ML-r2SCAN+rVV10 with HSE06 band edges gives the Pd2Si(10-10)/NdS2(010) interface, lattice match 3 (remark: this method failed a lab check; 4f levels left out) an electron barrier of -0.10 eV.